Surrogate-model predictions

According to ML-r2SCAN+rVV10, InGaSb2(001) [P-4m2] [zincblende (100)]/CsF(100) [Fm-3m] has a work of separation of 0.35 J/m².
According to ML-r2SCAN+rVV10, Fm-3m LaMg3(100) on Pm-3m LaSn3(100) has a work of separation of 2.04 J/m².
According to ML-r2SCAN+rVV10, Pa(101) [I4/mmm]/La2O3(0001) [P-3m1] (remark: this method failed a lab check: work of separation) has a work of separation of 2.12 J/m².
At the ML-r2SCAN+rVV10 level, TaB(010) [Cmcm]/PbSe(100) [Fm-3m] (remark: this method failed a lab check: work of separation) shows a work of separation of 2.62 J/m².
At the ML-r2SCAN+rVV10 level, CoSi2(110) [Fm-3m]/ZrS(001) [P4/nmm] shows a work of separation of 1.66 J/m².
At the ML-r2SCAN+rVV10 level, Pd4S(001) [P-421c]/Ir(111) [Fm-3m] shows a work of separation of 3.78 J/m².
At the ML-r2SCAN+rVV10 level, Pmmn TaNi3(010) on Fmmm Cs2P3(001) (remark: this method failed a lab check: work of separation) shows a work of separation of 0.55 J/m².
At the ML-r2SCAN+rVV10 level, Pm-3m LaPb3(110) on Pnma Nb2C(100) shows a work of separation of 2.77 J/m².
At the ML-r2SCAN+rVV10 level, PtSb(10-11) [P63/mmc]/TiSi2(001) [Fddd] shows a work of separation of 3.14 J/m².
At the ML-r2SCAN+rVV10 level, ScAl3(100) [Pm-3m]/MoSi2(101) [I4/mmm] shows a work of separation of 2.79 J/m².
At the ML-r2SCAN+rVV10 level, Co2MnSi(110) [Fm-3m]/LaRh2(100) [Fd-3m] shows a work of separation of 3.31 J/m².
At the ML-r2SCAN+rVV10 level, Ni3N(10-11) [P6322]/LaH2(110) [Fm-3m] shows a work of separation of 2.65 J/m².